Machine-learning estimates (not calculations):

1. MgTa2Ir3Sb3 (No. 9): ML-DFT (r2SCAN) (remark: without LO-TO splitting) highest-frequency Γ mode without LO–TO splitting 271 1/cm
2. NbCoB2 (No. 62): ML-DFT (r2SCAN) (remark: without LO-TO splitting) highest-frequency Γ mode without LO–TO splitting 749 1/cm
3. KCoO2 (No. 166): ML-r2SCAN+U (remark: without LO-TO splitting) highest-frequency Γ mode without LO–TO splitting 594 1/cm
4. Zn3WN4 (No. 12): ML-DFT (r2SCAN) (remark: without LO-TO splitting) highest-frequency Γ mode without LO–TO splitting 926 1/cm
5. SmZrO2N (No. 11): ML-DFT (r2SCAN) (remark: without LO-TO splitting) highest-frequency Γ mode without LO–TO splitting 748 1/cm
6. LiBBr4 (No. 152): ML-DFT (r2SCAN) (remark: without LO-TO splitting) highest-frequency Γ mode without LO–TO splitting 647 1/cm
7. Zn3SeS2 (I-4m2): ML-r2SCAN+rVV10 (remark: without LO-TO splitting) highest-frequency Γ mode without LO–TO splitting 321 1/cm
8. Sr2Ca2Y2AlInTe10 (No. 2): ML-DFT (r2SCAN) (remark: without LO-TO splitting) highest-frequency Γ mode without LO–TO splitting 296 1/cm
9. Cs2Mn(SO4)F3 (P21/c): ML-r2SCAN+U (remark: without LO-TO splitting) highest-frequency Γ mode without LO–TO splitting 1199 1/cm
10. BaAg2GeF8 (No. 10): ML-DFT (r2SCAN) (remark: without LO-TO splitting) highest-frequency Γ mode without LO–TO splitting 603 1/cm
11. Eu2BC2I (R-3m): ML-PBEsol+U (remark: without LO-TO splitting) highest-frequency Γ mode without LO–TO splitting 1594 1/cm
12. NdOI (No. 129): ML-r2SCAN+rVV10 (remark: without LO-TO splitting) highest-frequency Γ mode without LO–TO splitting 488 1/cm